Sc2WMoC3 [Cm], (010) surface; ML-r2SCAN; r2SCAN-calculated sulfur adsorption energy ΔE_S: -3.43 eV
Hf2PdGe3 [Cm], (11-1) surface; an ML model of the study of adsorption in HSE06 (starting from r²SCAN's structures); energy of sulfur adsorption with the Heyd–Scuseria–Ernzerhof (HSE06) functional: -1.95 eV
Nb2MoGe2 [P4/mbm], (211) surface; an ML model of the study of adsorption in HSE06+D4 (starting from r²SCAN's structures); CO adsorption energy (HSE06+D4): -2.37 eV
CoB (111) surface [Cmcm]; ML-RPBE; RPBE ΔE$_{ads}$(*O): -0.39 eV
Ag$_{4}$Fe (121) surface [I4/m]; an ML model of the study of adsorption in HSE06+D4 (starting from r²SCAN+rVV10's structures); CO adsorption energy (HSE06+D4): -1.17 eV
Zr9Nb3Al3Zn9Pd4 [Imm2], (010) surface; ML-RPBE; RPBE ΔE$_{ads}$(*S): -3.01 eV
Ga$_{2}$Ni$_{3}$Yb (10-13) surface [P6/mmm]; ML-RPBE; RPBE ΔE$_{ads}$(*H): -0.67 eV
BaSe3S4 [P-1], (001) surface; an ML model of the study of adsorption in HSE06 (starting from r²SCAN+rVV10's structures); energy of hydrogen adsorption with the Heyd–Scuseria–Ernzerhof (HSE06) functional: 0.56 eV
Co$_{9}$O$_{10}$ (10-3) surface [P-1]; ML-r2SCAN; NH$_{3}$ adsorption energy (r2SCAN): -1.04 eV
NdCo2As2(1 0 3) surface [No. 139]; ML-r2SCAN; r2SCAN-calculated hydrogen adsorption energy ΔE_H: 0.16 eV
Ca$_{4}$BaO$_{5}$ (31-2) surface [C2/m]; an ML model of the study of adsorption in HSE06 (starting from r²SCAN's structures); energy of fluorine adsorption with the Heyd–Scuseria–Ernzerhof (HSE06) functional: 0.73 eV
Mo$_{3}$Hf$_{13}$N$_{16}$ (10-11) surface [R3m]; ML-RPBE; RPBE ΔE$_{ads}$(*O): -1.91 eV